Estimates, from a fitted model

# ML-estimated Debye temperature [kelvin]; ML-estimated nanoindentation hardness [GPa]
Ni$_2$Te 261, 3.0
Ba$_{0.42}$O$_4$Bi$_{6.67}$Sn$_{5.33}$ [Im$\bar{3}$] 156, 1.9
V0.32Ta0.68 258, 3.4
PrSi$_3$Ni 437, 7.2
YCa2Bi2Se2Ni4 230, 3.1
Si$_3$Mn 729, 11
Ca$_3$ScSb$_5$ 246, 2.6
Ba$_3$Fe$_2$O$_6$ 339, 4.3
ZrOs0.25Ir0.75Sb 283, 8
Zr(TeS4)2 205, 1.4
YSiW$_2$O 365, 12
ZrNi$_2$Pb 235, 3.8
YbIn$_4$Pt$_2$ [P2$_1$/m] 212, 4.2
Ti2AlC0.2N0.8 719, 4.5
Li$_{0.3}$Nb$_{0.7}$Ta$_{0.3}$S$_2$ 311, 4.7
LaSc6AlNiN6 577, 13
TmPdS 241, 4.1
HgSi2 [Fm-3m] 244, 3.7
Nd1 Os4 Sn12 255, 4.3
Cs4AlMo2Cl12 167, 1.2
La$_{0.98}$Ce$_{0.02}$Cu$_{0.4}$Te$_2$ 212, 2.3
AlAu$_2$ 211, 2.8
AlGeRh 354, 7.0
Ti$_{11}$In$_9$Pt$_4$ 306, 5.8
CaNi3N 336, 6.2
Yb$_2$SO$_6$ 402, 7.0
AlVCu2 364, 3.9
Ti$_{0.9232}$P$_{0.0188}$Fe$_{1.902}$Mo$_{0.156}$ 484, 11
Sn15Cl2S15 214, 0.74
Ir$_{0.89}$Pt$_{0.11}$Te$_2$ 203, 2.4
SrBe$_2$Sb$_2$ 297, 4.1
Nb$_{0.51}$Cr$_{0.49}$ 399, 5.8